These calculated values have been blurred a little, so none is exact

[approximate HSE06] α-quartz SiO2, extra F atom between lattice sites as a nearest neighbour of the C_O substitutional defect (remark: C_O–F_i can rearrange into a lower defect; F_i can rearrange into a lower defect): binding energy of the pair in charge state 0 = 4.21 eV
[approximate HSE06] HfZrO4 (Pc), complex of La at a site normally held by Hf and W at a site normally held by Hf at nearest-neighbour separation, an ordered alloy: association energy for La_Hf(-1) + W_Hf(+2) → La_Hf–W_Hf(+1) = 0.48 eV
[approximate HSE06] crystalline InGaZnO4, with Ga and Zn ordered in rows, vacancy of Zn next to interstitial H (remark: the host may rearrange around v_Zn(0)): neutral-state association energy = 3.64 eV
[approximate HSE06] fluorite CaF2, nearest-neighbor pair of an O_F substitution and sodium replacing a calcium atom (remark: the host may rearrange around Na_Ca–O_F(0); the host may rearrange around O_F(+1)): stabilization energy of the pair in Na_Ca(-1) + O_F(+1) → Na_Ca–O_F(0) = 1.03 eV
[approximate HSE06] zinc-blende GaP, Cd_Ga substitutional defect paired with one Zn atom in place of a host Ga atom at nearest-neighbour distance: binding energy when E_F lies at mid-gap = -0.11 eV
[approximate HSE06] zinc-blende GaAs, single As vacancy with one H atom in an interstitial position as its nearest neighbour (remark: v_As–H_i can rearrange into a lower defect; v_As can rearrange into a lower defect): binding energy (positive if they attract) (v_As(-1) + H_i(+1) → v_As–H_i(0)) = 2.14 eV
[approximate HSE06] α-Al2O3, 1NN complex of Ca occupying one Al site with substitutional Si on the Al site: association energy for Ca_Al(+1) + Si_Al(+1) → Ca_Al–Si_Al(+2) = -0.16 eV
[approximate HSE06] monoclinic ZrO2, nearest-neighbour configuration of N at a site normally held by O and substitutional C on the O site (remark: a level of C_O–N_O may be missing): binding energy (positive if they attract) (C_O(+3) + N_O(-1) → C_O–N_O(+2)) = 2.57 eV
[approximate HSE06] zinc-blende InP, N on P's site next to a vacancy of In (remark: N_P–v_In can rearrange into a lower defect; v_In can rearrange into a lower defect): binding energy (attraction positive) for N_P(0) + v_In(-2) → N_P–v_In(-2) = 0.24 eV
[approximate HSE06] litharge-type SnO, K_Sn-N_O complex: binding energy with pair and constituents neutral = -1.63 eV
[approximate HSE06] wurtzite ZnO (P63mc), Mg on Zn's site next to S on O's site: binding energy for all-neutral constituents = -0.56 eV
[approximate HSE06] monoclinic HfO2 (P21/c), nearest-neighbour configuration of interstitial H and one Ta atom in place of a host Hf atom: binding energy for all-neutral constituents = 2.18 eV
[approximate HSE06] CuAu-I ordered InGaAs2, complex of silicon substituting for indium and an extra, interstitial hydrogen atom, an ordered alloy: binding energy (positive if they attract) (Si_In(+1) + H_i(+1) → Si_In–H_i(+2)) = 0.22 eV
[approximate HSE06] silicon, F interstitial beside a Bi_Si substitution: binding energy (positive if they attract) (Bi_Si(+1) + F_i(+1) → Bi_Si–F_i(+2)) = -0.3 eV
[approximate HSE06] bixbyite Y2O3, Al on Y's site next to Hf on Y's site: E_B (neutral) = -0.04 eV
[approximate HSE06] germanium, arsenic substituting for germanium paired with a vacant germanium site: fixed-charge binding energy (q = 0) = 1.09 eV